At the ML-r2SCAN level, amorphous SiO2/HfO2 with an oxide layer of 75% Tc and 25% In (remark: a learned potential made the glass; this method failed a lab check; the HfO2 is largely crystalline) shows a ΔVt of -0.183 V.

According to ML-r2SCAN, amorphous SiO2/HfO2 with an oxide layer of 75% Zr and 25% W (remark: a learned potential made the glass; this method failed a lab check; the HfO2 is largely crystalline) has a ΔVt of -0.124 V.

According to ML-r2SCAN, an amorphous SiO2/HfO2 gate stack with 50% Mo–50% Ga oxide dipole layer (remark: a learned potential made the glass; this method failed a lab check; the HfO2 is largely crystalline) has a ΔVt of -0.017 V.

At the ML-r2SCAN level, amorphous SiO2/HfO2 with a mixed-oxide dipole layer (50% Al, 50% Ra, 3.6×10¹⁴ cations/cm²) (remark: a learned potential made the glass; this method failed a lab check; the HfO2 is largely crystalline) shows a ΔVt of -0.607 V.

At the ML-r2SCAN level, an amorphous SiO2/HfO2 gate stack with 75% V–25% Ti oxide dipole layer (remark: a learned potential made the glass; this method failed a lab check; the HfO2 is largely crystalline) shows a ΔVt of -0.220 V.

At the ML-r2SCAN level, an amorphous SiO2/HfO2 gate stack with 50% Be–50% Gd oxide dipole layer (remark: a learned potential made the glass; this method failed a lab check; the HfO2 is largely crystalline) shows a ΔVt of -0.230 V.

At the ML-r2SCAN level, an amorphous SiO2/HfO2 gate stack with 75% Th–25% P oxide dipole layer (remark: a learned potential made the glass; this method failed a lab check; the HfO2 is largely crystalline) shows a ΔVt of -0.412 V.

At the ML-r2SCAN level, an amorphous SiO2/HfO2 gate stack with 50% Li–50% Sm oxide dipole layer (remark: a learned potential made the glass; this method failed a lab check; the HfO2 is largely crystalline) shows a ΔVt of -0.702 V.

According to ML-r2SCAN, amorphous SiO2/HfO2 with a mixed-oxide dipole layer (50% Ca, 50% Sc, 10.9×10¹⁴ cations/cm²) (remark: a learned potential made the glass; this method failed a lab check; the HfO2 is largely crystalline) has a ΔVt of -0.524 V.

At the ML-r2SCAN level, amorphous SiO2/HfO2 with an oxide layer of Pa, at 3.6×10¹⁴ cations/cm² (remark: a learned potential made the glass; this method failed a lab check; the HfO2 is largely crystalline) shows a ΔVt of -0.213 V.

According to ML-r2SCAN, amorphous SiO2/HfO2 with a mixed-oxide dipole layer (50% Sn, 50% W, 10.9×10¹⁴ cations/cm²) (remark: a learned potential made the glass; this method failed a lab check; the HfO2 is largely crystalline) has a ΔVt of -0.218 V.

According to ML-r2SCAN, an amorphous SiO2/HfO2 gate stack with 50% Yb–50% Ga oxide dipole layer (remark: a learned potential made the glass; this method failed a lab check; the HfO2 is largely crystalline) has a ΔVt of -0.081 V.